Estimated by a model fitted to DFT

Q: What does estimated r2SCAN+rVV10 give for the NbB₂(101̄1)/PtSe₂(0001) interface?
A: The ideal work of separation is 0.72 J/m^2.

Q: What does estimated r2SCAN+rVV10 give for the Ru(101̄0)/NiAs(101̄0) interface?
A: The ideal work of separation is 3.24 J/m^2.

Task: estimate the estimated r2SCAN+rVV10 result for Pm-3m ThRh3(110) on P4/nmm LaCuOS(102) (remark: this method failed a lab check: work of separation).
Answer: ideal work of separation 1.95 J/m^2

Q: What does estimated r2SCAN+rVV10 give for Fm-3m NaBr(100) on F-43m GaN(100)?
A: The ideal work of separation is 0.58 J/m^2.

Q: What does estimated r2SCAN+rVV10 give for the Mg(0001)/NbC(100) interface?
A: The ideal work of separation is 1.45 J/m^2.

Task: estimate the estimated r2SCAN+rVV10 result for the ZrGe(001)/WC(101̄1) interface.
Answer: ideal work of separation 3.48 J/m^2

Task: estimate the estimated r2SCAN+rVV10 result for the HfRu(110)/hexagonal Co(0001) interface.
Answer: ideal work of separation 4.24 J/m^2

Task: estimate the estimated r2SCAN+rVV10 result for the Pt(100)/TlBr(100) interface (remark: this method failed a lab check: work of separation).
Answer: ideal work of separation 0.98 J/m^2

Q: What does estimated r2SCAN+rVV10 give for the NbP(101)/RbN₃(001) interface (remark: this method failed a lab check: work of separation)?
A: The ideal work of separation is 0.7 J/m^2.

Task: estimate the estimated r2SCAN+rVV10 result for the Ag₂BaSnS₄(010)/Ge₂As₂Te₅(0001) interface.
Answer: ideal work of separation 0.29 J/m^2

Task: estimate the estimated r2SCAN+rVV10 result for the LaTe(100)/PtSe₂(0001) interface.
Answer: ideal work of separation 1.24 J/m^2

Task: estimate the estimated r2SCAN+rVV10 result for Ta(110) on Ta-ended TaB2(0001) (aluminium diboride structure) (remark: this method has passed no lab check, and failed one on pairs that react).
Answer: ideal work of separation 5.76 J/m^2